Estimates for ideal, clean interfaces

formula & method & remark & work of separation [J/m^2] \\
\hline
cubic LaSn$_3$(111)/orthorhombic SrZnO$_2$(001) interface & ML-estimated r²SCAN+rVV10 & this method failed a lab check: work of separation & 1.6 \\
Mo(110) on LaInO3(001) (orthorhombic perovskite structure) & ML-estimated r²SCAN+rVV10 & this method failed a lab check: a work of adhesion's change between two substrates & 2.58 \\
rhombohedral CrI$_3$(0001)/tetragonal ScVO$_4$(100) interface & ML-estimated r²SCAN+rVV10 & - & 0.27 \\
hexagonal CuS(0001)/cubic AlP(111)A interface & ML-estimated r²SCAN+rVV10 & this method failed a lab check: work of separation & 1.32 \\
orthorhombic Al$_4$CO$_4$(010)/rhombohedral CuFeO$_2$(01$\bar{1}$2) interface & ML-estimated r²SCAN+rVV10 & - & 1.17 \\
Pnma Ir2Si(001) on Pm-3m NbRh3(111) & ML-estimated r²SCAN+rVV10 & - & 4.37 \\
P42/mnm Ti2N(210) on R-3m PtCoO2(01-12) & ML-estimated r²SCAN+rVV10 & - & 3.97 \\
body-centered tetragonal In(101)/Heusler Co$_2$FeSi(100) interface & ML-estimated r²SCAN+rVV10 & - & 2.7 \\
A15 Cr$_3$Si(100)/cubic PbSe(100) interface & ML-estimated r²SCAN+rVV10 & this method failed a lab check: work of separation & 2.29 \\
TiAl(101) on NiGe(210) (MnP structure) & ML-estimated r²SCAN+rVV10 & this method has passed no lab check, and failed one on pairs that react & 2.81 \\
cubic Ir(110)/fluorite-type HgF$_2$(110) interface & ML-estimated r²SCAN+rVV10 & this method failed a lab check: work of separation & 2.34 \\
hexagonal Nb$_2$AlC(0001)/cubic Ir(100) interface & ML-estimated r²SCAN+rVV10 & - & 7.07 \\
cubic DyH$_2$(111)/tetragonal Hf$_3$Si$_2$(110) interface & ML-estimated r²SCAN+rVV10 & - & 2.29 \\
hexagonal Hf$_3$Al$_3$C$_5$(0001)/C15 LuIr$_2$(111) interface & ML-estimated r²SCAN+rVV10 & - & 3.76 \\
Fm-3m KBr(100) on P3121 Te(10-10) & ML-estimated r²SCAN+rVV10 & - & 0.21 \\
SiO$_2$(001) [I$\bar{4}$2d]/orthorhombic ScAlO$_3$(100) interface & ML-estimated r²SCAN+rVV10 & - & 2.54 \\